Rh₂₄IrMn₆Ta₂ (I4, no. 79) | ML-r²SCAN | formation energy per atom -0.29 eV per atom
Sr3Zn2In3 (Cmcm) | ML-r²SCAN | ωp 3.00 eV
K0.5Na0.5Nb0.75Sb0.25O3/K0.5Na0.5SbO3 on PrScO3(001) | an ML model of a dielectric-dependent hybrid + spin-orbit coupling (remark: this method failed a lab check) | CBO (second layer − the first layer) -1.52 eV
SrNiSi2O6 (C2/c), (010) surface | ML-r2SCAN+U | surface energy σ 1.08 J m⁻²
amorphous Si33La28Al26Mg13 oxide | ML-r²SCAN (remark: a learned potential made the glass) | E_form -3.24 eV per atom
Ba2Bi2O2S3 (C2/m) | ML-r2SCAN+rVV10 | me* 0.51 m_0
junction between In₀.₂₅Ga₀.₇₅As and In₀.₀₆₂₅Al₀.₉₃₇₅As₀.₅₆₂₅Sb₀.₄₃₇₅, coherently strained to (001)-oriented InP | ML-HSE06 + spin-orbit coupling (remark: this method failed a lab check) | CBO (second layer − the first layer) 0.82 eV
Pb₄ReLi₂SBr₁₂ (C2/c, no. 15) | ML-HSE | electronic part of the relative permittivity (εel) 4.73
SrZrF₆ (strontium hexafluorozirconate) (Fm-3m, no. 225), temperature: 300 | ML-r²SCAN | isotope-pure κph at T = 300 K, averaged over directions (BTE, r2SCAN) 1.80 W m-1 K-1
BiAuSc (F-43m, no. 216) | ML-r2SCAN, quasi-harmonic to first order | mean linear thermal expansion coefficient at 300 K from r2SCAN 15.1 ppm/°C
Sn5TeS4 (P21) | ML-r2SCAN+rVV10 | hole effective mass mh* 0.51 m_0
Cs₂Gd₂SeO₆TeI₄ (Pm, no. 6) | ML-HSE | formation energy per atom -1.87 eV per atom
a-Bi–Te–Sn–O (13.9 at.% Bi, 11.8 at.% Te, 10 at.% Sn and 64.3 at.% O) | ML-r2SCAN+rVV10 (remark: a learned potential made the glass) | Young's modulus 55 GPa
HgAg₂HoKS₄ (Cc, no. 9) | ML-r²SCAN | bulk modulus 42.6 GPa
AuCu₆Zr₂Hf₃ (P-1, no. 2) | ML-r²SCAN | modulus of rigidity 50 GPa
a-Al–Zr–Ta–O (18 at.% Al, 15.8 at.% Zr, 2.2 at.% Ta and 64 at.% O) | ML-r²SCAN (remark: a learned potential made the glass) | static relative permittivity 15.9